None of the values below was calculated or measured; each is a machine-learned estimate of what the named method would yield. Some random noise has been added.

For the dopant segregation energy (best interface site relative to the semiconductor interior, negative if the interface is preferred) for B on a host lattice site at the Si (100) face beneath a layer of ScPd2Ga (remark: an idealized interface), the ML-r²SCAN value is -1.0 eV.
For a system consisting of AgMg (110)/Si-terminated Ti3SiC2 (0001) with N impurities at 1.3e15 cm⁻² between film and substrate (remark: this method has passed no lab check, and failed one on pairs that react), the ML-r2SCAN+rVV10 work of separation (relaxed separated slabs minus the joined interface, per unit area, with the impurity on its preferred side) is 1.2 J/m^2.
[ML-HSE] The binding energy E_b for neutral pair from neutral constituents (> 0 is attractive) for substitutional magnesium next to interstitial ruthenium (Mg_{Ge}–Ru_{i}) in α-Ge is 2.0 eV.
Evaluating the E_bind (neutral defects, > 0 is attractive) for a Pd atom occupying a Ge lattice site next to a F atom occupying a Si lattice site (PdGe–FSi) in zinc-blende Si0.5Ge0.5 (F-43m, No. 216, alloy in an ordered configuration) with ML-HSE gives 2.2 eV.
The predicted work of separation for the Ag (001)/α-cristobalite-structured SiO2 (111) junction incorporating H impurities at 9.5e14 cm⁻² (remark: not checked against measurements), using ML-r²SCAN, is 0.4 J/m^2.
ML-HSE predicts the neutral complex binding energy for La on the Mo sublattice and an extra Ag atom on the monolayer in adjacent positions in the monolayer MoS2 lattice to be about 1.8 eV.
Note that the ML-HSE pair binding energy (positive = bound) for neutral pair from neutral constituents for Ga on Be's site next to vanadium on Be's site in wurtzite BeO (P63mc) is about 1.0 eV.
The ML-HSE prediction for the E<sub>b</sub> (neutral pair from neutral constituents, isolated defects minus complex) of W at a substitutional site complexed with an Al interstitial (W<sub>Ge</sub>–Al<sub>i</sub>) in α-Ge is 2.1 eV.
